Machine-learning estimates, not calculations

Q: What does estimated HSE06 give for P on O's site next to Ta on Hf's site in ferroelectric orthorhombic HfO2?
A: The stabilization energy of the pair in P_O(+3) + Ta_Hf(+1) → P_O–Ta_Hf(+4) is -0.04 eV.

Q: What does ML-HSE06 give for one Al atom in place of a host Si atom directly beside the Sc-on-Si substitution in Si-I?
A: The binding energy (positive if they attract) (between neutral defects) is 1.22 eV.

Q: What does surrogate HSE06 give for Hf on Al's site next to interstitial Li in sapphire (Al2O3)?
A: The binding energy for E_F pinned at the valence band's top is -0.34 eV.